Surrogate-model predictions for possibly hypothetical materials.

- tetragonal Au3Mg2Ca in No. 123: ML-r²SCAN predicted band gap 0.00 eV
- cubic Ti4NbMgO8 in No. 216: ML-r²SCAN predicted band gap 0.00 eV
- tetragonal Sc2HfY2N5 in No. 115: ML-r²SCAN predicted band gap 0.00 eV
- orthorhombic Ag5Cu10Ca21P3 in No. 63: ML-r²SCAN predicted band gap 0.00 eV
- BaZnPtSe3 in Pnma: ML-r²SCAN predicted band gap 0.95 eV
- orthorhombic VZnTlF6 in No. 74: ML-r²SCAN+U predicted band gap 1.79 eV
- Cu2PuF8 in P-1: ML-r²SCAN+U+rVV10 predicted band gap 1.80 eV
- hexagonal ordered ZnBr0.5Cl1.5 in No. 173: ML-r²SCAN+rVV10 predicted band gap 4.30 eV